Formula & Symmetry & Case & Theory & Remark & Result \\
\hline
Pt(001) on top of NiSi(011) & - & - & ML-r2SCAN+rVV10 & this method failed a lab check & separation work 4.50 J/m² \\
platinum dioxide & P3$_{1}$21 & Pt self-interstitial, in the growth limit that most favours this defect & ML-r2SCAN with HSE06 band edges & further charges may be stable & formation energy with the Fermi level at midgap 4.36 eV \\
La$_{7}$Ge$_{3}$Hf$_{2}$ & C2/m & - & ML-r2SCAN & - & bulk modulus K 47.0 GPa \\
LiH & Fm-3m & at 300 K & ML-r2SCAN & - & k$_{L}$ (no isotope scattering) 26.5 W/(m·K) \\
amorphous Hf$_{9}$In$_{91}$ & - & - & ML-r2SCAN+rVV10 & a learned potential made the glass & Young's modulus E 44.3 GPa \\
ScAsP$_{2}$Se$_{3}$ & R$\bar{3}$ & - & ML-r2SCAN+rVV10 & - & predicted bandgap 1.05 eV \\
WCu$_{2}$Si$_{2}$ & I4/mmm & (112) surface & ML-r2SCAN & - & work function φ 4.84 eV \\
AlMn$_{3}$Pt$_{12}$ & P4/mmm & - & ML-r2SCAN & - & intraband plasma frequency 4.90 eV \\